Estimates, from a fitted model

For each compound: ML-estimated Debye temperature [K]; ML-estimated formation enthalpy per atom [eV/atom]
Rh₂Cs₃I₉ | 103 -0.94
RhEuSi₅ | 382 -0.56
Ni₃Ga₉Y | 374 -0.42
Ge₃IrO | 297 -0.62
CoNaSi | 350 -0.25
Ba₀.₈₅Ca₀.₁₅ZnTe₂O₇ | 338 -1.77
H₆CMo₆ | 503 -0.02
Pt₅IrCl₂ | 178 -0.09
Te₉In₁₃ | 172 -0.30
CoMgSi₃ (I4mm) | 506 -0.27
V0.53Nb0.47 | 299 -0.06
Al₇Mo₆ | 498 -0.29
YAs₁₂Os₄ | 359 -0.40
Ni₄CeGe₃ | 319 -0.54
Nb₀.₄₇Ti₀.₅₃Se₂ | 233 -1.08
Cr₃Eu₂S₃I₇ | 152 -1.16
GeHfRu | 348 -0.84
IrCa (P2₁) | 230 -0.32
Mn₄Te₂O | 225 -0.74
TaNbZr | 195 -0.05
Zr3Sn3Se2 | 304 -1.00
SnB₂Mo₅ | 431 -0.26
Dy3B36Ge9C | 684 -0.22
LiOs2As2 | 289 -0.22